Surrogate-model predictions for known or invented materials (not first-principles results).

[ML-DD-RSH-CAM] AgCs2S4V in Fddd, In substituting for Cs (remark: further charges may be stable): transition level ε(+1/0) measured from the VBM = 1.16 eV
[ML-r²SCAN] AlCuZr in Imma, (101) facet: surface energy = 1.87 J/m^2
[ML-r²SCAN] Cu3Ti2V3 in Pmmn: incompressibility = 138 GPa
[ML-r²SCAN] AuCu deposited on InAlAs2(001): specific interfacial energy = 0.65 J/m^2
[ML-r²SCAN with HSE06 band edges] ZrNi2Si2 on Ge(001) (remark: this method failed a lab check): n-SBH = 0.60 eV
[ML-r²SCAN] BaBe2O7Si2 in Pnma: optical dielectric constant = 2.87
[ML-r²SCAN] MoTa gate electrode on SiO2 (remark: a learned potential made the glass; this method failed a lab check): effective workfunction Φ_eff = 4.01 eV
[ML-r²SCAN+rVV10] a-Sb42Te36S22 (remark: a learned potential made the glass): mass per unit volume = 5.31 g cm⁻³
[an ML model of a dielectric-dependent hybrid+SOC] PbZrO3/Ba0.5Sr0.5Sn0.25Ti0.75O3 heterostructure, coherently strained to (001)-oriented KNbO3 (remark: this method failed a lab check): conduction-band edge of Ba0.5Sr0.5Sn0.25Ti0.75O3 above that of PbZrO3 = -0.37 eV
[ML-r²SCAN+U] Co2O7Pd2 in Fd-3m: plasma frequency ωp = 1.75 eV
[ML-r²SCAN, quasi-harmonic to first order] CaGdHO3 in P21/c: αV/3 at 300 K (r2SCAN) = 11.8 ppm/K
[ML-r²SCAN] N16V3W8 in P-3m1, (0001) facet: workfunction = 7.13 eV
[ML-r²SCAN+rVV10 with HSE06 band edges] film of NbRu(101) [P4/mmm] on Sb2TeSe2(0001) [R3m] (remark: this method failed a lab check): n-SBH = -0.12 eV
[ML-GGA-PBEsol] MnN2Ti in P-4m2: predicted Eg = 0.00 eV
[ML-r²SCAN with HSE06 band edges] B6O18SnSr7 in R-3, antisite Sn on the Sr sublattice, in the growth limit that most favours this defect (remark: further charges may be stable): E_form (EF at midgap) = 0.71 eV
[ML-r²SCAN+rVV10 with HSE06 band edges] ZrO2(100) [P42/nmc]/InGaP2(112) [P-4m2] [zincblende (110)] heterojunction: valence-band edge of ZrO2 above that of InGaP2 = -3.38 eV
[ML-r²SCAN] CaDyRbSe3 in P21/m: hole effective mass mp* = 1.06 mₑ
[ML-r²SCAN] O44PaV7W8 in Cm: hole effective mass mp* = 5.7 mₑ
[ML-r²SCAN] Ti8C2N5 in Immm: elastic shear modulus = 178 GPa
[ML-r²SCAN] Al3La3Rh2 in Amm2: plasma frequency ωp = 2.87 eV
[ML-r²SCAN+rVV10] amorphous 64.9Al2O3–15.3Nb2O5–19.8TiO2 (mol%) (remark: a learned potential made the glass): formation energy = -3.16 eV/atom
[ML-r²SCAN] PdPt3Zn in R3m, platinum–palladium anti-site defect pair, charge: 0: formation energy of a pair of neighbouring anti-site defects = -0.09 eV
[ML-r²SCAN with HSE06 band edges] SrAmO2Br in Cmcm, N on O's site, in the growth that favours it most (remark: further charges may be stable): E_form (EF at midgap) = 1.81 eV
[ML-r²SCAN with hybrid band edges] GaN channel with a Zr0.6Dy0.4O1.8 dielectric (remark: a learned potential made the glass; this method failed a lab check; 4f levels left out): electron injection barrier = 1.44 eV